Compound; Symmetry; Case; Method; Remark; Result
Sr2GeO4; P2_1/c, no. 14; -; ML-HSE; -; electronic permittivity 3.11
AgScTe2; P-4m2, no. 115; at a temperature of 300 K; ML-r2SCAN+rVV10; -; isotopically pure lattice thermal conductivity 1.00 W/(m K)
VGe2 on SiGe(110); -; -; ML-r²SCAN; -; interface energy 1.08 J/m²
LaCuOSe(101) [P4/nmm]/Mg3P2(110) [Ia-3] interface; -; -; ML-r2SCAN+rVV10 with HSE06 band edges; -; valence offset (film less substrate) 0.44 eV
ordered Hg0.25Cd0.75Te; I-42m, no. 121; at a temperature of 300 K; ML-r2SCAN+rVV10; -; isotopically pure lattice thermal conductivity 1.23 W/(m K)
Ba6ZnTe4Rh3Au2; Amm2; -; ML-r²SCAN; -; formation energy -1.11 eV per atom
Lu5Si3; P6_3/mcm, no. 193; neutral vacancy on the Lu sublattice, lutetium-rich environment; ML-r²SCAN; -; formation energy 2.40 eV
amorphous Ni44B41Si15 oxide; -; -; ML-r²SCAN; a learned potential made the glass; static dielectric constant 6.53
Pd3PtAg2; P2_1/m, no. 11; -; ML-r²SCAN; -; estimated band gap 0.00 eV
Rh2Cu; P-3m1, no. 164; -; ML-r²SCAN; -; formation energy 0.04 eV per atom
crystalline HfV gate electrode on a-HfO2; -; -; ML-r²SCAN; "a learned potential made the glass; this method failed a lab check"; effective work function 3.57 eV
Ba2Zr7O16; R-3, no. 148; -; ML-r²SCAN; without LO-TO splitting; highest zone-center phonon 756 cm⁻¹
In0.625Ga0.375As/Al0.125Ga0.875As0.1875Sb0.8125 on Al0.0625Ga0.9375Sb(001); -; -; ML-HSE06 + spin-orbit coupling; this method failed a lab check; electron barrier from the first layer into the second 0.73 eV
CaAg2Te2; Pnma, no. 62; calcium–silver anti-site defect pair, charge: 0; ML-r2SCAN+rVV10; -; energy to exchange two nearby atoms 1.56 eV
YCuSe2; C2/m; Pm on Cu's site; ML-HSE; "further charges may be stable; 4f levels left out"; transition level above valence band (0/-1) 2.01 eV
Pd(111) on Y2Si2O7(111) (thortveitite structure); -; -; ML-r2SCAN+rVV10 with HSE06 band edges; -; electron barrier 3.16 eV
Ta7SbSi8O32; I-42m, no. 121; -; ML-r²SCAN; -; estimated band gap 1.17 eV
Na8Sb2S; C2/m, no. 12; (111)-oriented surface, from the bulk band edges; ML-HSE; -; ionization energy 2.80 eV
Sr2ZnAsN; P4/mmm; (111) surface; ML-r²SCAN; -; surface energy 0.71 J/m²
ZrNi3/AlSb(110) contact; -; -; ML-r2SCAN with HSE06 band edges; this method failed a lab check; electron barrier 0.83 eV
La4Si2O7Se3; I41/amd; Ti on La's site, in the growth that favours it most; ML-r2SCAN with HSE06 band edges; further charges may be stable; formation energy with Fermi level in mid gap 1.97 eV
ML HfS2 in contact with ZrTe2; -; -; ML-r2SCAN+rVV10; -; unrelaxed work of separation 0.23 J/m²
Al0.625In0.375P/Hg0.0625Mg0.9375S0.625Se0.375 interface, coherently strained to (001)-oriented In0.5Al0.5As; -; -; ML-HSE06 + spin-orbit coupling; this method failed a lab check; electron barrier from the first layer into the second 0.17 eV
Ce6GaTe5; C2/m, no. 12; -; ML-r2SCAN+rVV10; -; plasma frequency 1.90 eV